triclinic C₁₀H₆Cl₂N₂O₂ in P1̄, No. 2
functional: ML-r2SCAN+rVV10
single-crystal elastic constant C66: 7.9 GPa

orthorhombic Pu₂YO in Pnna, No. 52
functional: ML-r2SCAN meta-GGA
single-crystal elastic constant C66: 43.9 GPa

orthorhombic YScCuSnO₆ in P2₁2₁2₁, No. 19
functional: ML-r2SCAN+U and HSE06
single-crystal elastic constant C66: 82.1 GPa

IrPd3Au6O16 in Pmm2
functional: ML-r2SCAN+U
single-crystal elastic constant C66: 57.5 GPa

monoclinic Ir₄Si₃P in Pm, No. 6
functional: ML-r2SCAN meta-GGA
single-crystal elastic constant C66: 127.9 GPa

orthorhombic CaSc₂In₁₂S₁₅ in Pmmm, No. 47
functional: ML-r2SCAN+rVV10
single-crystal elastic constant C66: 26.1 GPa

monoclinic OsC₄O₄Br₂ in C2/c, No. 15
functional: ML-r2SCAN+rVV10
single-crystal elastic constant C66: 5.3 GPa

monoclinic Y₂Au₆Al in C2/m, No. 12
functional: ML-r2SCAN meta-GGA
single-crystal elastic constant C66: 36.7 GPa

ZrLaAu in P4/nmm
functional: ML-r2SCAN meta-GGA
single-crystal elastic constant C66: 30.8 GPa

tetragonal Na₂Ir₃AgZn₄ in P4̄m2, No. 115
functional: ML-r2SCAN meta-GGA
single-crystal elastic constant C66: 32.7 GPa

tetragonal IrCuAu in P4/nmm, No. 129
functional: ML-r2SCAN meta-GGA
single-crystal elastic constant C66: 57.9 GPa

triclinic Na₆InSb₃ in P1̄, No. 2
functional: ML-r2SCAN meta-GGA
single-crystal elastic constant C66: 13.2 GPa

tetragonal Ba₃In₆Si₂O₁₁ in P4₂/mcm, No. 132
functional: ML-r2SCAN meta-GGA
single-crystal elastic constant C66: 36.3 GPa

triclinic C₇H₉LiO₉Se in P1̄, No. 2
functional: ML-r2SCAN+rVV10
single-crystal elastic constant C66: 9.4 GPa

monoclinic Rh₂Pt₄Sb in C2/m, No. 12
functional: ML-r2SCAN meta-GGA
single-crystal elastic constant C66: 81.7 GPa

tetragonal Mg₂CdTe₃ in P4₂/mnm, No. 136
functional: ML-r2SCAN+rVV10
single-crystal elastic constant C66: 11.1 GPa

monoclinic NaScCl₄ in P2/c, No. 13
functional: ML-r2SCAN+rVV10
single-crystal elastic constant C66: 10.9 GPa

ZrPt2N6O21 in P21
functional: ML-r2SCAN+rVV10
single-crystal elastic constant C66: 16.1 GPa

tetragonal Y₃Ir₂Ag in P4/mmm, No. 123
functional: ML-r2SCAN meta-GGA
single-crystal elastic constant C66: 36.0 GPa

YSc2SnSe in P4/mmm
functional: ML-r2SCAN meta-GGA
single-crystal elastic constant C66: 41.8 GPa

orthorhombic Ti₆IrGe₅ in Immm, No. 71
functional: ML-r2SCAN meta-GGA
single-crystal elastic constant C66: 95.7 GPa

orthorhombic GaAl₁₄Be in Amm2, No. 38
functional: ML-r2SCAN meta-GGA
single-crystal elastic constant C66: 32.2 GPa

triclinic ZnSnSiO₅ in P1, No. 1
functional: ML-r2SCAN+rVV10
single-crystal elastic constant C66: 57.7 GPa

orthorhombic Ag₄AuCl₅ in Immm, No. 71
functional: ML-r2SCAN meta-GGA
single-crystal elastic constant C66: 6.9 GPa

tetragonal Ni₂WSn in P4/mmm, No. 123
functional: ML-r2SCAN meta-GGA
single-crystal elastic constant C66: 75.4 GPa

triclinic K₆CoPt₂F₁₂ in P1, No. 1
functional: ML-r2SCAN+U
single-crystal elastic constant C66: 15.5 GPa

tetragonal LaIn₂Fe₃ in P4/mmm, No. 123
functional: ML-r2SCAN meta-GGA
single-crystal elastic constant C66: 46.1 GPa

orthorhombic Zr₅Cs in Cmmm, No. 65
functional: ML-r2SCAN meta-GGA
single-crystal elastic constant C66: 22.4 GPa

monoclinic Co₂Au₈Rh in C2/m, No. 12
functional: ML-r2SCAN meta-GGA
single-crystal elastic constant C66: 44.6 GPa

Ca3Pd7Si2 in Cmmm
functional: ML-r2SCAN meta-GGA
single-crystal elastic constant C66: 36.8 GPa

monoclinic Nb₄Cr₁₂Cu₇AgS₃₂ in C2, No. 5
functional: ML-r2SCAN meta-GGA
single-crystal elastic constant C66: 39.3 GPa

triclinic Co₂AsV₃(PO₄)₆ in P1, No. 1
functional: ML-r2SCAN+U
single-crystal elastic constant C66: 64.1 GPa